## Bi(0001) on ilmenite-structured MgTiO3(0001)
ML-r2SCAN+rVV10 results
remark: this method failed a lab check
separation work: 0.39 J/m^2

## AgMg(110) on rock salt-structured MgO(001)
ML-r2SCAN+rVV10 results
remark: this method failed a lab check
separation work: 0.58 J/m^2

## Y(0001) on Zr-terminated aluminium diboride-structured ZrB2(0001)
ML-r2SCAN+rVV10 results
remark: this method failed a lab check
separation work: 2.97 J/m^2

## Al(111) on α-MoB-structured MoB(112)
ML-r2SCAN+rVV10 results
remark: this method failed a lab check
separation work: 3.09 J/m^2

## Rh(001) on Ti2N(101) (anti-rutile structure)
ML-r2SCAN+rVV10 results
remark: this method failed a lab check
separation work: 4.64 J/m^2

## Co(0001) on BaO-terminated cubic perovskite-structured BaTiO3(001)
ML-r2SCAN+rVV10 results
remark: this method failed a lab check
separation work: 0.76 J/m^2

## Ag(001) on scheelite-structured SrMoO4(001)
ML-r2SCAN+rVV10 results
remark: this method failed a lab check
separation work: 0.52 J/m^2

## Mg(0001) on Si3N4(0001) (β-silicon nitride structure)
ML-r2SCAN+rVV10 results
remark: this method failed a lab check
separation work: 1.58 J/m^2

## La(001) on ZrO2(110) (polar orthorhombic hafnia structure)
ML-r2SCAN+rVV10 results
remark: this method failed a lab check
separation work: 1.86 J/m^2

## Nb(110) on β-NaFeO2-structured LiGaO2(010)
ML-r2SCAN+rVV10 results
remark: this method failed a lab check
separation work: 2.33 J/m^2

## Sn(100) on Sr-terminated orthorhombic perovskite-structured SrHfO3(101)
ML-r2SCAN+rVV10 results
remark: this method failed a lab check
separation work: 0.74 J/m^2

## Ag(111) on RuO2(110) (rutile structure)
ML-r2SCAN+rVV10 results
remark: this method failed a lab check
separation work: 1.45 J/m^2

## Al(111) on trigonal boria-structured B2O3(01−11)
ML-r2SCAN+rVV10 results
remark: this method failed a lab check
separation work: 0.21 J/m^2

## TiAl(101) on TiSi2(111) (C49 type)
ML-r2SCAN+rVV10 results
remark: this method failed a lab check
separation work: 3.16 J/m^2

## Al(001) on orthorhombic perovskite-structured CaZrO3(001)
ML-r2SCAN+rVV10 results
remark: this method failed a lab check
separation work: 1.32 J/m^2

## CuPd(110) on wurtzite-structured BeO(10−10)
ML-r2SCAN+rVV10 results
remark: this method failed a lab check
separation work: 0.88 J/m^2